To the reader: each result here is what a machine-learned model estimates the named functional would give, not a calculation or measurement. Some random noise has been added.

Evaluating the E_bind (neutral pair from neutral constituents, energy released on pairing) for Bi on Zr's site next to N on O's site in monoclinic ZrO2 (P21/c) with ML-predicted HSE06 gives 3.1 eV.
[ML-predicted r2SCAN] The relaxed separation energy per unit area for gold(111)/titanium monosilicide (001) with 0.57 ML of Cr between film and substrate (remark: not checked against measurements) is 3.0 J/m^2.
System: gold(001) deposited over B at an areal density of 11.9 nm^-2 on rutile-type germanium dioxide (100) (remark: this method failed a lab check: a work of adhesion's change between two substrates); functional: ML-predicted r2SCAN+rVV10; interfacial work of separation (both surfaces relaxed, impurity retained by the one that binds it more strongly): 1.25 J/m^2.
With exchange and correlation described by ML-predicted HSE06, the E$_{bind}$ (isolated defects minus complex) for neutral pair from neutral constituents for a pair made of an oxygen self-interstitial and palladium at an interstitial site ($\mathrm{O_{i}}$–$\mathrm{Pd_{i}}$) in cubic scandium oxide is 3.8 eV.
Method: ML-predicted r2SCAN; property: best-site segregation energy; structure: the Cu interstitial at the junction of palladium monotelluride and SiGe(001) (remark: an idealized interface); value: about -1.5 eV.
The predicted binding energy (positive if they attract) (between neutral defects) for tellurium-site arsenic adjacent to zinc-site carbon (As_Te–C_Zn) in zinc telluride, using ML-predicted HSE06, is about 1.78 eV.
For a chromium–ruthenium defect pair (Cr_Zn–Ru_Zn) in cubic zinc(II) sulfide, the binding energy of the complex (neutral defects, energy cost of separating the pair) expected from ML-predicted HSE06 is about 1.7 eV.
Evaluating the segregation energy per atom (most stable interface position minus a position inside the semiconductor) for a single Mo interstitial at the interface of silicon(001) with an overlayer of YIn3 (relaxed from COD 1539399) (remark: an idealized interface) with ML-predicted r2SCAN gives about -2.7 eV.
Our ML-predicted r2SCAN estimate of the relaxed separation energy per unit area for O-terminated PtCoO2(0001) coated with thallium(0001), with 10.1 Ti atoms per square nanometre at the boundary (remark: not checked against measurements) is 1.17 J/m^2.
The entry for the O_As–v_As center in zinc blende AlAs records the ML-predicted HSE06 E_bind (positive = bound) for neutral pair from neutral constituents as about 0.9 eV.
Within the ML-predicted r2SCAN approximation, the segregation energy (negative when the best interface site is more stable than a site inside the semiconductor) for a single Hf interstitial at the plane of contact between Er2Pt (relaxed from COD 1524412) and SiGe(110) (remark: an idealized interface) takes the value about -2.16 eV.
The ML-predicted HSE06 result for the binding energy (positive if bound) for neutral pair from neutral constituents of a substitutional silver atom next to interstitial molybdenum in diamond cubic elemental silicon (Fd-3m, #227) is 1.6 eV.
System: cadmium(0001) bonded to B-terminated dimolybdenum boride (001) with a sheet density of 3.3e14 Al atoms per cm² in between (remark: this method has passed no lab check, and failed one on pairs that react); functional: ML-predicted r2SCAN+rVV10; relaxed work of separation: 2.1 J/m^2.
